Machine-learning estimates, not calculations

ML-estimated r2SCAN+rVV10 run on P6/mmm LaGa2 (10-11)/Pm-3m TmIn3 (111) stack finished: interfacial work of separation = 1.71 J/m^2